Crystal & Symmetry & Case & Functional & Remark & Result \\
\hline
NaNi$_4$MoAsO$_{10}$ & Pnma & - & ML-r2SCAN+U and HSE06 & - & electronic permittivity 3.96 \\
Al$_x$Ga$_{1-x}$P (x = 0.5)/In$_{0.375}$Al$_{0.625}$As$_{0.75}$P$_{0.25}$ interface on a (001) GaAs substrate & - & - & ML-HSE06 + spin-orbit coupling & this method failed a lab check & hole barrier from the first layer into the second -0.27 eV \\
Sr$_4$Fe$_2$O$_7$ & P2$_1$/c & neutral oxygen monovacancy (VO), oxygen-rich environment & ML-DFT (r2SCAN) & - & formation energy 4.40 eV \\
TlPd2S3 & P-3m1 & Pd and Tl on each other's sites, charge: 0 & ML-DFT (r2SCAN) & - & energy to exchange two nearby atoms 2.45 eV \\
Al3GaIr2 & P-3 & - & ML-DFT (r2SCAN) & - & shear modulus 76 GPa \\
La7YAlCu2Ag5Ge2 & P1 & - & ML-DFT (r2SCAN) & - & plasma frequency 1.74 eV \\
monolayer ZrSe2 on TaSe2 & - & - & ML-r2SCAN+rVV10 & - & unrelaxed work of separation 0.26 J/m² \\
LaYAl & P$\bar{6}$m2 & aluminum interstitial migration, path: the easiest & ML-r2SCAN on a learned potential's paths & - & migration barrier 0.59 eV \\
Ba$_2$Mn$_4$AlCrB$_2$O$_{14}$ & R$\bar{3}$ & - & ML-hybrid DFT (HSE06) & - & electronic permittivity 4.26 \\
amorphous AlGeSrO$_x$N$_y$ (Al:Ge:Sr = 55:35:10, O:N = 60:40) & - & - & ML-DFT (r2SCAN) & a learned potential made the glass & formation energy -2.05 eV/atom \\
Ga3La on amorphous Al2O3 & - & - & ML-DFT (r2SCAN) & a learned potential made the glass; this method failed a lab check & effective work function 3.42 eV \\
1L GaTe supported on Rh (111) & - & - & ML-r2SCAN+rVV10 & - & unrelaxed work of separation 1.46 J/m² \\